Estimated by a model fitted to DFT

Compound	Theory	Work of interfacial separation [J/m^2]
hexagonal NbGe2 (10-11)/cubic Li (100) interface	estimated r2SCAN+rVV10	2.18
tetragonal ZnP2 (001)/orthorhombic Si2CN4 (100) interface	estimated r2SCAN+rVV10	0.91
C2/c Ba2ZnO3(001) on Fdd2 Sr3As4(110)	estimated r2SCAN+rVV10	1.2
hexagonal CdS (10-10)/tetragonal AuBr (001) interface	estimated r2SCAN+rVV10	0.24